These calculated values have been blurred a little, so none is exact

Compound & System & Method & Remark & Pair binding energy (positive = bound) for n-type limit, E$_{F}$ = E$_{c}$ [eV] \\
\hline
m-HfO$_{2}$ & pair made of fluorine at an interstitial site and lanthanum substituting for hafnium & approximate HSE06 & F_i can rearrange into a lower defect & 0.63 \\